# Properties predicted by machine learning (not calculations)

[ML-DFT (r2SCAN)] TiGe₂O₆ in P4₂/mnm: effective mass of holes in the c direction = 2.0 m_0
[ML-DFT (r2SCAN)] NaAlSiO₄ in P1̄: effective mass of holes in the c direction = 5 m_0
[ML-DFT (r2SCAN)] Sr₁₅Mg₇UTe₂O₂₉ in Cmce: effective mass of holes in the c direction = 5 m_0
[ML-DFT (r2SCAN)] TlOF in Pbcm: effective mass of holes in the c direction = 4 m_0
[ML-DFT (r2SCAN)] Cs₂KZrOF₅ in P1̄: effective mass of holes in the c direction = 10 m_0
[ML-DFT (r2SCAN)] Tl₉Si₃SnF₂₄ in Pnn2: effective mass of holes in the c direction = 9 m_0
[ML-r2SCAN+U+rVV10] TlAgSiCl₆ in C2: effective mass of holes in the c direction = 5 m_0
[ML-DFT (r2SCAN)] SrAg₂O₂ in I4₁/amd: effective mass of holes in the c direction = 2.3 m_0
[ML-r2SCAN+rVV10] ZrZn₄Si₃Ag₈Te₁₆ in P1: effective mass of holes in the c direction = 0.9 m_0
[ML-r2SCAN+rVV10] YScTl2S2O2 in R-3m: effective mass of holes in the c direction = 0.6 m_0
[ML-r2SCAN+rVV10] CsMgSiTe₃ in P2₁/c: effective mass of holes in the c direction = 2.1 m_0
[ML-DFT (r2SCAN)] HfO(SO₃) in Ima2: effective mass of holes in the c direction = 2.8 m_0
[ML-DFT (r2SCAN)] MgHgGa₄S₈ in P4̄: effective mass of holes in the c direction = 2.3 m_0
[ML-r2SCAN+U+rVV10] CsKWBrCl₅ in P2: effective mass of holes in the c direction = 6 m_0
[ML-DFT (r2SCAN)] GeSn₂O₄ in P4₂/mbc: effective mass of holes in the c direction = 1.2 m_0
[ML-r2SCAN+U] CaCr(PO₄)₂ in P3̄: effective mass of holes in the c direction = 4 m_0
[ML-DFT (r2SCAN)] BaLa₂Sc₂O₇ in P4₂/mnm: effective mass of holes in the c direction = 5 m_0
[ML-r2SCAN+U] Cs2VO(P2O7) in Pnma: effective mass of holes in the c direction = 23 m_0
[ML-r2SCAN+rVV10] InF in Cmcm: effective mass of holes in the c direction = 0.3 m_0
[ML-r2SCAN+rVV10] Mg3Cu8Hg4Se15 in P21: effective mass of holes in the c direction = 1.9 m_0
[ML-r2SCAN+rVV10] Ba₂Te₃O₈ in C2/c: effective mass of holes in the c direction = 6 m_0
[ML-DFT (r2SCAN)] Mg₂CoCr₃Se₈ in R3m: effective mass of holes in the c direction = 2.6 m_0
[ML-DFT (r2SCAN)] Ra₃CaMn₈Sb₈ in P4̄m2: effective mass of holes in the c direction = 2.7 m_0
[ML-r2SCAN+U] BaCo₂Ge₂O₈ in P1̄: effective mass of holes in the c direction = 9 m_0
[ML-r2SCAN+rVV10] Rb₃Nb₂Br₉ in R3m: effective mass of holes in the c direction = 5 m_0
[ML-r2SCAN+rVV10] C₆H₅N₂RbO₆ in C2: effective mass of holes in the c direction = 5 m_0
[ML-r2SCAN+U] PmMn₂InO₆ in R3: effective mass of holes in the c direction = 1.0 m_0
[ML-r2SCAN+rVV10] Cs₇TlPtPbSe₆ in Imm2: effective mass of holes in the c direction = 6 m_0
[ML-DFT (r2SCAN)] ZrV(NbO₄)₃ in R3c: effective mass of holes in the c direction = 5 m_0
[ML-DFT (r2SCAN)] Tl8H4ICl3O4 in R-3m: effective mass of holes in the c direction = 2.4 m_0
[ML-r2SCAN+rVV10] C₁₀H₁₄NO₅P in P2₁: effective mass of holes in the c direction = 8 m_0
[ML-DFT (r2SCAN)] Ba₄CdTa₁₀O₃₀ in Imm2: effective mass of holes in the c direction = 2.4 m_0